The numbers that follow are not calculations or measurements: all are machine-learned estimates of what the specified method would give. Some random noise has been added.

In ML-predicted r2SCAN, the relaxed separation energy per unit area associated with a layer of K(110) on a substrate of tungsten carbide-type MoC(10-11) with an amount of Zr equivalent to 2.83 ML sandwiched between them (remark: not checked against measurements) is 0.79 J/m2.
Next is an overlayer of CuZn(110) on rock salt-type ZrN(001) with S at a coverage of 3/4 ML at the buried interface (remark: not checked against measurements), where ML-predicted r2SCAN puts the relaxed interfacial work of separation at 0.7 J/m².
Method: ML-predicted r2SCAN; property: relaxed work of separation (impurity left on the energetically preferred surface); structure: the Sc(0001)/bixbyite-type In2O3(110) stack with 8.3 atoms of Cl per square nanometre between the layers (remark: not checked against measurements); value: 4.1 J/m2.
Next is an empty O lattice site and a single Zn atom replacing Si in adjacent positions in the Si2N2O lattice, where ML-predicted HSE06 puts the binding energy (neutral pair relative to its separate neutral parts, positive if bound) at 3.4 eV.
The short answer is that the ML-predicted HSE06 incremental interstitial binding energy for one Fe atom in an interstitial position added to a dopant-vacancy complex of composition SV in Si (Fd-3m) (remark: all defects neutral) is 3.5 eV.
System: an extra C atom between lattice sites with substitutional Au as its nearest neighbour in Si; functional: ML-predicted HSE06; pair dissociation energy (energy needed to split the neutral pair into isolated neutral defects): 0.86 eV.
The entry for the complex formed when a single C interstitial joins a vacancy with four Te on neighbouring lattice sites in germanium records the ML-predicted HSE06 attachment energy (one extra neutral interstitial joining a neutral cluster, positive if bound) as 1.1 eV.
The ML-predicted r2SCAN result for the film-substrate work of separation (including relaxation, with the impurity remaining on the surface where it is more stable) of Ir(111) bonded to VN(001) (rock salt structure) with 7.6 atoms of Cl per square nanometre in between (remark: not checked against measurements) is 0.6 J/m2.
Modelling an interface between Y5Ge3 (Mn5Si3 type) and Si(111) containing Se on the Si sublattice (remark: an idealized interface) with ML-predicted r2SCAN, one finds that the dopant segregation energy is -3.78 eV.
When a film of Ga(010) on 4H-type SiC(11-20) with S impurities at 1.0e15 cm⁻² at the interface (remark: this method failed its lab check) is treated with ML-predicted r2SCAN+rVV10, the relaxed separation work (lower of the values for leaving the impurity on the film or on the substrate) is 1.43 J/m2.
According to ML-predicted r2SCAN, the interfacial dopant segregation energy for one Cr atom in an interstitial position at the MgPd/Si(111) interface (remark: an idealized interface) equals about -1.5 eV.
